Calculated results with some random noise added

approximate r2SCAN run on TiO2 (I41/amd), vacancy-assisted Sr on Ti sites (with V_Ti) [-6], anatase (remark: The guest and the vacancy have formal charges of one sign, so they may repel, and be kept together only by the definition) finished: hopping barrier for long-range diffusion (along [1 0 0]) = 2.12 eV
approximate HSE06 run on InGaZnO4 (P2/m), N_O-N_O complex, an ordered alloy finished: stabilization energy of the pair in N_O(-1) + N_O(-1) → N_O–N_O(-2) = -0.05 eV
approximate HSE06 run on HfZrO4 (Pc), La_Zr-La_Zr pair, an ordered alloy (remark: La_Zr–La_Zr(0) has rearranged away from the named sites; the host may rearrange around La_Zr–La_Zr(0)) finished: transition level above valence band (0/-2) = 1.04 eV
approximate HSE06 run on CuAu-type InGaAs2, Si_Ga-Si_In complex, an ordered alloy (remark: Si_Ga–Si_In(+2) can rearrange into a lower defect) finished: binding energy (positive if they attract) (Fermi level at the conduction band's bottom) = -0.59 eV
approximate HSE06 run on α-quartz SiO2, Sn occupying one Si site directly beside N on the O sublattice (remark: the host may rearrange around N_O–Sn_Si(+2)) finished: CBM-referenced depth of ε(+2/+1) = 7.4 eV
approximate HSE06 run on silicon, nearest-neighbour pair of Na at an interstitial site and the C-on-Si substitution finished: equilibrium binding energy at the valence band's top = -0.16 eV
approximate HSE06 run on ZnTe (F-43m), migration of interstitial Ga, zinc-blende, charge +1 finished: migration barrier (in all three dimensions) = 1.25 eV
approximate HSE06 run on wurtzite GaN, In_Ga-Li_Ga complex finished: binding energy (positive if they attract) (Fermi level at the conduction band's bottom) = 0.25 eV
approximate HSE06 run on HfSiO4 (I41/amd), F on O's site next to a vacancy of Si (remark: the host may rearrange around F_O–v_Si(0); F_O–v_Si can rearrange into a lower defect) finished: 0/-3 charge-state transition energy above the VBM = 2.5 eV
approximate HSE06 run on diamond-cubic Ge, nearest-neighbor pair of S replacing a Ge atom and P substituting for Ge finished: binding energy of the neutral pair = 1.46 eV
approximate HSE06 run on GaP (F-43m), Se migration by the vacancy mechanism, zinc-blende, on P's site, paired with a vacancy of P, charge +2 (remark: The guest and the vacancy have formal charges of one sign, so they may repel, and be kept together only by the definition; The lowest form's or the saddle's largest moves, in the smaller cell and then in HSE06, add up to over 0.8 Å, so HSE06's value is less sure) finished: migration barrier (in all three dimensions) = 2.63 eV
approximate HSE06 run on ferroelectric orthorhombic HfO2, Al_Hf-Y_Hf complex (remark: the host may rearrange around Al_Hf–Y_Hf(+2); the host may rearrange around Al_Hf–Y_Hf(+1)) finished: transition level below conduction band (+2/+1) = 5.4 eV
approximate HSE06 run on monoclinic ZrO2, nearest-neighbour configuration of Ti at a site normally held by Zr and substitutional Ca on the Zr site (remark: the host may rearrange around Ca_Zr–Ti_Zr(0)) finished: depth of the 0/-2 level below the CBM = 3.65 eV
approximate HSE06 run on monoclinic Ga2O3, N in place of one O atom beside Li replacing a Ga atom finished: stabilization energy of the pair in Li_Ga(0) + N_O(+2) → Li_Ga–N_O(+2) = 3.09 eV
approximate HSE06 run on MgO (Fm-3m), fluorine atom occupying an oxygen site beside an aluminum atom occupying a magnesium site finished: binding energy in the neutral charge state = 0.89 eV
approximate HSE06 run on zinc-blende InP (F-43m), 1NN complex of the H_i defect with Cd substituting for In finished: binding energy when E_F lies at mid-gap = 0.98 eV